ML-DFT (r2SCAN) predicts that Sr3Cu2O4F2 [I4/mmm] (at 300 K) has a κL (isotopically pure) of 4.6 W/(m·K).

ML-DFT (PBEsol) gives orthorhombic Pb₃Te [Pbcm] a shear modulus of elasticity of 12.6 GPa.

ML-DFT (r2SCAN) predicts that tetragonal Ta₅Ge₃ [I4/mcm] has a shear modulus of elasticity of 113 GPa.

ML-r²SCAN+rVV10 predicts that non-crystalline (Zn₀.₇₅Ba₀.₁₃Ca₀.₁₂)O (remark: a learned potential made the glass) has a volumetric mass density of 5.23 g/cm^3.